Machine-learning estimates, not calculations

At the ML-estimated HSE06 hybrid DFT level, F(i)-N(i) in monoclinic hafnium oxide (No. 14) shows a binding energy (positive if they attract) (Fermi level at mid-gap) of 0.41 eV.